According to ML-r2SCAN meta-GGA, a RhBi₂ contact to N-terminated diamond(100) has an interface energy of 4.00 J/m².

According to ML-r2SCAN meta-GGA, a ScAs contact to ZnO(10-10) has an interface energy of -1.57 J/m².

According to ML-r2SCAN meta-GGA, Ag3Sb on Si(111) has an interface energy of 0.56 J/m².

According to ML-r2SCAN meta-GGA, ScIr2 on InAs(110) has an interface energy of 0.48 J/m².

At the ML-r2SCAN meta-GGA level, an AuCu contact to BP(110) shows an interface energy of 1.71 J/m².

According to ML-r2SCAN meta-GGA, a Pd₃Sn contact to AlGaN₂(0001) has an interface energy of 1.50 J/m².

At the ML-r2SCAN meta-GGA level, MoB on AlGaN2(10-10) shows an interface energy of 2.55 J/m².

According to ML-r2SCAN meta-GGA, a VIr₃ contact to InGaAs₂(001) has an interface energy of 1.26 J/m².

At the ML-r2SCAN meta-GGA level, a Ca₂N contact to InAlAs₂(001) shows an interface energy of -0.78 J/m².

At the ML-r2SCAN meta-GGA level, YGa2 on InAs(001) shows an interface energy of -0.04 J/m².

According to ML-r2SCAN meta-GGA, a NiZn contact to Cd₂SeTe(001) has an interface energy of 0.82 J/m².

According to ML-r2SCAN meta-GGA, a HfMo₂ contact to AlGaN₂(0001) has an interface energy of -0.82 J/m².

According to ML-r2SCAN meta-GGA, a MgAg contact to CdS(0001) has an interface energy of -0.66 J/m².

At the ML-r2SCAN meta-GGA level, a PdSn₄ contact to ZnTe(110) shows an interface energy of 0.58 J/m².

According to ML-r2SCAN meta-GGA, a Ti₅Si₃ contact to GaN(000-1) has an interface energy of 0.45 J/m².

At the ML-r2SCAN meta-GGA level, a Ti₅Ge₃ contact to Si(110) shows an interface energy of 0.45 J/m².

According to ML-r2SCAN meta-GGA, a Nb₂Se contact to Si(100) has an interface energy of 0.68 J/m².

According to ML-r2SCAN meta-GGA, a VSb₂ contact to InAlP₂(001) has an interface energy of 0.75 J/m².

At the ML-r2SCAN meta-GGA level, Nb3Pt on Ge(110) shows an interface energy of 0.67 J/m².

At the ML-r2SCAN meta-GGA level, a TiCo₂ contact to In₂AsP(001) shows an interface energy of 0.55 J/m².

At the ML-r2SCAN meta-GGA level, TiZn2 on InP(001) shows an interface energy of 0.19 J/m².

According to ML-r2SCAN meta-GGA, a Zn contact to O-terminated diamond(100) has an interface energy of -2.15 J/m².

At the ML-r2SCAN meta-GGA level, a BeCu contact to Ge(100) shows an interface energy of 1.27 J/m².

According to ML-r2SCAN meta-GGA, Ta3Sb on CdZnTe2(001) has an interface energy of 0.97 J/m².